Properties predicted by machine learning for materials that may not exist (not simulated directly)

formula; space group; system; theory; remark; result
amorphous 32.4Al2O3–59.2HfO2–8.5P2O5 (mol%); -; -; ML-r2SCAN+rVV10; a learned potential made the glass; mass density ρ_m 5.98 g/cm^3
W(110)/Ta2O5(110) interface; -; -; ML-r2SCAN+rVV10; this method failed a lab check; ideal work of separation 1.66 J/m^2
amorphous Si77Y19Mg4 oxynitride with 59% N; -; -; ML-r2SCAN+rVV10; a learned potential made the glass; mass density ρ_m 3.39 g/cm^3
Nb4O (niobium oxide); #129; -; ML-DFT-HSE06; -; estimated energy gap 0.00 eV
P-3m1 Ta2C(0001) on F-43m AlAs(110); -; -; ML-r2SCAN+rVV10 with HSE06 band edges; this method failed a lab check; electron injection barrier 0.57 eV
VW4Si10 (vanadium tungsten silicide); #139; (101) surface; ML-DFT-r2SCAN; -; surface energy per unit area 2.32 J/m^2
Mg in Cu at 550 K; -; -; ML-DFT-r2SCAN; -; free energy of grain boundary segregation -0.47 eV
Cd2SeTe(001)–Ti2Ga3 interface; -; -; ML-DFT-r2SCAN; -; interface energy 0.56 J/m^2
Nb(110)/WO3(−101) interface; -; -; ML-r2SCAN+rVV10; this method failed a lab check; ideal work of separation 2.41 J/m^2
Zr3AlC2; P63/mmc; neutral Al vacancy, Al-rich; ML-DFT-r2SCAN; -; formation energy 2.54 eV
K3CdCl5 (potassium cadmium chloride); #140; -; ML-r2SCAN+rVV10; -; estimated energy gap 4.11 eV
Ta(100)/ML ZrS2 contact; -; -; ML-r2SCAN+rVV10; -; energy per unit area to separate the interface into unrelaxed slabs 3.28 J/m^2